Surrogate-model predictions

With ML-r2SCAN+rVV10, we obtain for Sr (001) on a NaCl (001) substrate (remark: this method failed a lab check: a work of adhesion's change between two substrates) a work of separation of 0.2 J/m².
With ML-r2SCAN+rVV10, we obtain for a tetragonal KN3 (112)/cubic ZnSe (100) stack a work of separation of 0.54 J/m².
With ML-r2SCAN+rVV10, we obtain for a trigonal ZrTe2 (0001)/tetragonal NdOBr (001) stack (remark: this method failed a lab check: work of separation) a work of separation of 0.2 J/m².
Calculations on a tetragonal InPS4 (100)/orthorhombic LaCrO3 (110) stack with ML-r2SCAN+rVV10 yield a work of separation of 1.24 J/m².
Calculations on Os (0001) on a MoSi2 (101) substrate with ML-r2SCAN+rVV10 (remark: this method has passed no lab check, and failed one on pairs that react) yield a work of separation of 4.75 J/m².
With ML-r2SCAN+rVV10, we obtain for a tetragonal NbRu (101)/hexagonal Co (10-10) stack a work of separation of 4.67 J/m².
With ML-r2SCAN+rVV10, we obtain for P63/mmc V2AlC(0001) on Pm-3m HoHg(111) a work of separation of 3.16 J/m².
Calculations on Fm-3m ZrB12(111) on P63/mmc AuSn(0001) with ML-r2SCAN+rVV10 yield a work of separation of 2.43 J/m².